Within ML-r2SCAN+rVV10, In3Al3Sr3Te8S4 (P1) is found to have a hole effective mass of 1.04 mₑ.
Cs3AsS3 (P213) was studied in ML-r2SCAN+rVV10, where its hole effective mass equals 17.3 mₑ.
Within an ML model of a calculation of effective masses (r2SCAN on HSE06's structure, without spin-orbit coupling), Ca3Pr4O9 (Cmm2) is found to have an average effective mass of holes of 3.3 mₑ.
ZnNi2P2O8 (P1) was studied in ML-r2SCAN+U, where its hole effective mass equals 8.3 mₑ.
Within ML-r2SCAN, SrSi2TeO8 (C2/m) is found to have a hole effective mass of 2.60 mₑ.
Sn2PaK3O6 (P-3m1) was studied in ML-r2SCAN, where its hole effective mass equals 1.36 mₑ.
AgAl3Rb4F14 (P21) was studied in ML-r2SCAN, where its hole effective mass equals 46 mₑ.
Within ML-r2SCAN+rVV10, Ag3GaIn2Cd3O9 (P21/c) is found to have a hole effective mass of 1.79 mₑ.
Within ML-r2SCAN+rVV10, C14H15ClO2 (P21) is found to have a hole effective mass of 10.2 mₑ.
CaBi2O4 (Pbam) was studied in ML-r2SCAN+rVV10, where its hole effective mass equals 1.78 mₑ.
TlSiHSe3 (P-1) was studied in ML-r2SCAN+rVV10, where its hole effective mass equals 1.08 mₑ.
SnNa8O6 (P63cm) was studied in ML-r2SCAN, where its hole effective mass equals 17.7 mₑ.
Tl2BaSiO6 (C2/c) was studied in ML-r2SCAN, where its hole effective mass equals 3.11 mₑ.
Within ML-r2SCAN, ordered Cs0.25Na0.75PaO3 (Im-3) is found to have a hole effective mass of 1.52 mₑ.
LaYCBr2 (P3m1) was studied in ML-r2SCAN+rVV10, where its hole effective mass equals 2.46 mₑ.
Sr2NaSbO (P4/mmm) was studied in ML-HSE06 with spin-orbit coupling where it matters, averaged at 300 K, over all directions, where its ⟨m_h*⟩ (HSE06) equals 0.213 mₑ.
HfMg3O5 (Pmn21) was studied in ML-r2SCAN, where its hole effective mass equals 2.09 mₑ.
ordered Ba0.25Sr0.75TiO3 (P1) was studied in ML-r2SCAN, where its hole effective mass equals 2.20 mₑ.
ZrCaSiPoO7 (C2) was studied in ML-r2SCAN+rVV10, where its hole effective mass equals 2.74 mₑ.
La2Ba2GeAs4Se14 (P21/c) was studied in ML-r2SCAN+rVV10, where its hole effective mass equals 1.96 mₑ.
Ir2AgCuS4 (P222) was studied in ML-r2SCAN+rVV10, where its hole effective mass equals 1.27 mₑ.
AlLiSi2As4 (I-4) was studied in ML-r2SCAN, where its hole effective mass equals 0.45 mₑ.
Within ML-r2SCAN+U+rVV10, VGa2Cl8 (C2/c) is found to have a hole effective mass of 43 mₑ.
W4Fe3MnN8 (Pnma) was studied in ML-r2SCAN, where its hole effective mass equals 2.20 mₑ.
Within ML-r2SCAN+rVV10, HfBa2Se3S (Immm) is found to have a hole effective mass of 0.85 mₑ.
MoHg2Cd4Se10 (Cc) was studied in ML-r2SCAN+rVV10, where its hole effective mass equals 1.93 mₑ.
Within ML-r2SCAN+rVV10, SnPtSe4 (C2/m) is found to have a hole effective mass of 0.57 mₑ.
Within ML-r2SCAN, ordered Ba0.5Ca0.5CrO4 (R-3) is found to have a hole effective mass of 5.6 mₑ.
Within ML-r2SCAN, Na2LiLa3Mo6O24 (I-4m2) is found to have a hole effective mass of 11.1 mₑ.
Within ML-r2SCAN, HgCu2TiGeO6 (P21/m) is found to have a hole effective mass of 3.9 mₑ.
AgPtCs2H6 (P-3m1) was studied in ML-r2SCAN, where its hole effective mass equals 1.48 mₑ.
AcLa2Tl3Se6 (C2/m) was studied in ML-r2SCAN+rVV10, where its hole effective mass equals 0.38 mₑ.